Q: What does ML-r²SCAN+rVV10 shifted to the HSE06 gap give for Mg2CaS3 (space group #71)?
A: The maximum theoretical PV efficiency for a 0.5-micrometer-thick absorber (direct absorption only) is 0.0 %.

Task: estimate the ML-r²SCAN+rVV10 shifted to the HSE06 gap result for KYPuCl6 (space group #163).
Answer: maximum theoretical PV efficiency for a 0.5-micrometer-thick absorber (direct absorption only) 19.4 %

Task: estimate the ML-r²SCAN+U shifted to the HSE06 gap result for CaHfMgMnO6 (space group #76).
Answer: maximum theoretical PV efficiency for a 0.5-micrometer-thick absorber (direct absorption only) 0.6 %

Task: estimate the ML-r²SCAN+rVV10 shifted to the HSE06 gap result for C5H2N2O6U (space group C2/c).
Answer: maximum theoretical PV efficiency for a 0.5-micrometer-thick absorber (direct absorption only) 0.2 %

Q: What does ML-r²SCAN+rVV10 shifted to the HSE06 gap give for Cs2Ga2S3 (space group F-43m)?
A: The maximum theoretical PV efficiency for a 0.5-micrometer-thick absorber (direct absorption only) is 5.3 %.

Q: What does ML-r²SCAN+rVV10 shifted to the HSE06 gap give for RbNaTcBr6 (space group #163)?
A: The maximum theoretical PV efficiency for a 0.5-micrometer-thick absorber (direct absorption only) is 5.0 %.

Q: What does ML-r²SCAN shifted to the HSE06 gap give for HfTiNi2Sb2 (space group #6)?
A: The maximum theoretical PV efficiency for a 0.5-micrometer-thick absorber (direct absorption only) is 9.2 %.

Task: estimate the ML-r²SCAN+U shifted to the HSE06 gap result for PaCuTa2O8 (space group #35).
Answer: maximum theoretical PV efficiency for a 0.5-micrometer-thick absorber (direct absorption only) 10.3 %

Q: What does ML-r²SCAN+rVV10 shifted to the HSE06 gap give for KIn2NpCl6 (space group R3)?
A: The maximum theoretical PV efficiency for a 0.5-micrometer-thick absorber (direct absorption only) is 0.2 %.

Task: estimate the ML-r²SCAN+rVV10 shifted to the HSE06 gap result for RbCdICl2 (space group #63).
Answer: maximum theoretical PV efficiency for a 0.5-micrometer-thick absorber (direct absorption only) 0.1 %

Task: estimate the ML-r²SCAN shifted to the HSE06 gap + spin-orbit coupling result for MnCa2I6 (space group #166).
Answer: maximum theoretical PV efficiency for a 0.5-micrometer-thick absorber (direct absorption only) 0.1 %

Q: What does ML-r²SCAN+rVV10 shifted to the HSE06 gap give for C10H8Cl2Br2N2Pt (space group #15)?
A: The maximum theoretical PV efficiency for a 0.5-micrometer-thick absorber (direct absorption only) is 1.1 %.

Task: estimate the ML-r²SCAN+rVV10 shifted to the HSE06 gap result for Ca2SrCl6 (space group #12).
Answer: maximum theoretical PV efficiency for a 0.5-micrometer-thick absorber (direct absorption only) 0.0 %

Task: estimate the ML-r²SCAN+rVV10 shifted to the HSE06 gap result for CuRh2Cl2F2 (space group C2/m).
Answer: maximum theoretical PV efficiency for a 0.5-micrometer-thick absorber (direct absorption only) 23.5 %

Q: What does ML-r²SCAN+U shifted to the HSE06 gap give for Sr9Ca3Sm4Fe8O30 (space group #1)?
A: The maximum theoretical PV efficiency for a 0.5-micrometer-thick absorber (direct absorption only) is 0.6 %.

Q: What does ML-r²SCAN+rVV10 shifted to the HSE06 gap give for MgHg3Te4 (space group I-42m)?
A: The maximum theoretical PV efficiency for a 0.5-micrometer-thick absorber (direct absorption only) is 25.4 %.

Task: estimate the ML-r²SCAN shifted to the HSE06 gap result for Sr2Bi2CuTi3O12 (space group C2).
Answer: maximum theoretical PV efficiency for a 0.5-micrometer-thick absorber (direct absorption only) 0.7 %

Task: estimate the ML-r²SCAN+rVV10 shifted to the HSE06 gap result for Ba3LaP3 (space group I4cm).
Answer: maximum theoretical PV efficiency for a 0.5-micrometer-thick absorber (direct absorption only) 29.3 %

Task: estimate the ML-r²SCAN+U shifted to the HSE06 gap result for Ba8Ca4Bi3Sb3O24 (space group #65).
Answer: maximum theoretical PV efficiency for a 0.5-micrometer-thick absorber (direct absorption only) 0.1 %

Q: What does ML-r²SCAN+rVV10 shifted to the HSE06 gap give for MoS3 (space group #217)?
A: The maximum theoretical PV efficiency for a 0.5-micrometer-thick absorber (direct absorption only) is 23.9 %.

Task: estimate the ML-r²SCAN+U shifted to the HSE06 gap result for libethenite-type Co2(PO4)(OH).
Answer: maximum theoretical PV efficiency for a 0.5-micrometer-thick absorber (direct absorption only) 0.0 %

Task: estimate the ML-r²SCAN+rVV10 shifted to the HSE06 gap result for C30H24CdN4O8 (space group P-1).
Answer: maximum theoretical PV efficiency for a 0.5-micrometer-thick absorber (direct absorption only) 1.0 %

Task: estimate the ML-r²SCAN shifted to the HSE06 gap result for Li5Ca3InGe4N8 (space group #1).
Answer: maximum theoretical PV efficiency for a 0.5-micrometer-thick absorber (direct absorption only) 10.6 %

Q: What does ML-r²SCAN+rVV10 shifted to the HSE06 gap give for P13H18Ge4O3 (space group #15)?
A: The maximum theoretical PV efficiency for a 0.5-micrometer-thick absorber (direct absorption only) is 8.9 %.

Q: What does ML-r²SCAN+rVV10 shifted to the HSE06 gap give for RbNa2Tl3Cl6 (space group #12)?
A: The maximum theoretical PV efficiency for a 0.5-micrometer-thick absorber (direct absorption only) is 0.0 %.

Q: What does ML-r²SCAN shifted to the HSE06 gap give for InPSeS3 (space group #1)?
A: The maximum theoretical PV efficiency for a 0.5-micrometer-thick absorber (direct absorption only) is 1.5 %.

Q: What does ML-r²SCAN+rVV10 shifted to the HSE06 gap give for TlAsS3 (space group #11)?
A: The maximum theoretical PV efficiency for a 0.5-micrometer-thick absorber (direct absorption only) is 23.1 %.

Task: estimate the ML-r²SCAN+U shifted to the HSE06 gap result for CaFeScO4 (space group #63).
Answer: maximum theoretical PV efficiency for a 0.5-micrometer-thick absorber (direct absorption only) 0.1 %

Task: estimate the ML-r²SCAN shifted to the HSE06 gap result for AgTa2O6 (space group #148).
Answer: maximum theoretical PV efficiency for a 0.5-micrometer-thick absorber (direct absorption only) 25.7 %

Task: estimate the ML-r²SCAN+rVV10 shifted to the HSE06 gap result for SrPbCl4 (space group #12).
Answer: maximum theoretical PV efficiency for a 0.5-micrometer-thick absorber (direct absorption only) 0.0 %

Q: What does ML-r²SCAN+U shifted to the HSE06 gap give for HoAlRu2O8 (space group #14)?
A: The maximum theoretical PV efficiency for a 0.5-micrometer-thick absorber (direct absorption only) is 23.9 %.

Q: What does ML-r²SCAN+rVV10 shifted to the HSE06 gap give for Ni2Sn3IF9 (space group #2)?
A: The maximum theoretical PV efficiency for a 0.5-micrometer-thick absorber (direct absorption only) is 0.8 %.